According to ML-r2SCAN+rVV10 with HSE06 band edges, cubic CsCl(110) with a cubic C(110) overlayer has a VBO (film − the substrate) of 0.18 eV.
According to ML-r2SCAN, Co24Sc7Te69 glass (remark: a learned potential made the glass) has an energy of formation from the elements of -0.13 eV per atom.
At the ML-DD-RSH-CAM level, gallium-site magnesium (Mg_{Ga}) in Al2GaN3 (No. 8) (remark: further charges may be stable) shows a (0/−) thermodynamic transition level above the valence band edge of 1.19 eV.
According to ML-r2SCAN, Ag2Hg2Sc5Sn2Te8 (No. 62) has a compression modulus of 50.6 GPa.
At the ML-HSE06 level, Dy3NO5Th (No. 164) shows an E_f of -3.37 eV per atom.
According to ML-r2SCAN with HSE06's shift, Nb0.92Sc0.08O2.174N0.164 glass (remark: a learned potential made the glass; this method failed a lab check) has an estimated Tauc gap energy E_T of 3.84 eV.
At the ML-r2SCAN+rVV10 with HSE06 band edges level, interstitial W in WSe2 (R3m) (remark: further charges may be stable) shows a (+/0) thermodynamic transition level above the valence band edge of 1.03 eV.
At the ML-r2SCAN+rVV10 level, amorphous SiMgOxNy (Si:Mg = 93:7, O:N = 82:18) (remark: a learned potential made the glass) shows an energy of formation from the elements of -2.55 eV per atom.
According to ML-r2SCAN, Zn3SeF4 (Cc) has a m_h* of 1.72 mₑ.
According to ML-r2SCAN, Rh2Zn3 (No. 139) has an ω_p of 5.28 eV.
At the ML-r2SCAN level, MgPd3Zr2 (No. 164) shows an ω_p of 3.53 eV.
According to ML-r2SCAN, paired P-on-Si and Si-on-P antisites in PSi3Ti2 (No. 59) (charge: 0) has a site-exchange energy for two neighboring atoms of 0.45 eV.
At the ML-r2SCAN level, ScSn9 (P21/c) shows an E_f of -0.06 eV per atom.
According to ML-HSE06, AuBi2ErO6 (No. 10) (remark: 4f levels left out) has an estimated energy band gap of 2.15 eV.
At the ML-HSE06 with spin–orbit coupling level, ZnCdS (Zn fraction 0.1875)/Al0.375Ga0.625As0.5Sb0.5 grown on Si0.25Ge0.75(001) (remark: this method failed a lab check) shows a CBO (second layer − the first layer) of 0.82 eV.
According to an ML model of the study of adsorption in HSE06+D4 (starting from r2SCAN's structures), the (010) surface plane of strontium germanate (SrGeO3) (No. 19) has a HSE06-D4 adsorption energy of OH of 1.53 eV.
According to ML-r2SCAN, sodium bromide (NaBr) (No. 216) has a compression modulus of 15.8 GPa.
At the ML-r2SCAN level, B3BiC3PtSc2 (No. 146) shows a rigidity modulus of 62 GPa.
At the ML-r2SCAN level, the (331) surface plane of LaPt4Y (No. 216) shows an E_surf of 1.45 J/m².
According to ML-r2SCAN, bodieite (Bi2O10STe2) has an electronic dielectric constant of 4.10.
According to ML-HSE06 with spin–orbit coupling, GaAsP (P fraction 0.125)/Al0.5625Ga0.4375As0.5Sb0.5 grown on InP(001) (remark: this method failed a lab check) has a VBO (first layer − the second layer) of 0.02 eV.
According to ML-r2SCAN+rVV10, amorphous Te54Si24Ti13Ba9 oxide (remark: a learned potential made the glass) has an energy of formation from the elements of -2.00 eV per atom.
According to ML-r2SCAN+U, RbGeF5 (P4/mmm) has an E_f of -2.85 eV per atom.
According to ML-HSE06, the (11-22) surface plane of AsO6SrTa (No. 149) (from the bulk band edges) has an ionization potential (IP) of 8.42 eV.